Estimates from a network trained on simulations (not simulated directly).

1. Fm-3m Xe(100) on R-3m Sb2Te3(0001): ML-r2SCAN+rVV10 (remark: this method failed a lab check) work of separation 0.15 J/m²
2. Li(100) (Im3̄m) on a DyCuO₂(011̄2) (R3̄m) substrate: ML-r2SCAN+rVV10 with HSE06 band edges (remark: this method failed a lab check; 4f levels left out) electron barrier 0.83 eV
3. Pd₂Si(101̄0) (P6̄2m)/GaSe(0001) (P6̄m2) junction: ML-r2SCAN+rVV10 (remark: this method failed a lab check) work of separation 0.57 J/m²
4. Yb₃Sm₅O₁₂ (space group Ia3̄d, No. 230): ML-HSE06+D3 formation energy -3.53 eV/atom
5. crystalline Cu₃Pd/a-HfSiO₄: ML-DFT (r2SCAN) (remark: a learned potential made the glass) unrelaxed work of separation 0.56 J/m²
6. Ra2LaPaO6 (space group C2/m): ML-DFT (r2SCAN) mean electron effective mass 15.4 m_e
7. MgSc₃Fe₃NiAu₃ (space group Imm2, No. 44): ML-DFT (r2SCAN) predicted band gap 0.00 eV
8. Ge/Ga0.625Al0.375P on GaAs(001): ML-HSE06+SOC (remark: this method failed a lab check) electron barrier from the first layer into the second -0.12 eV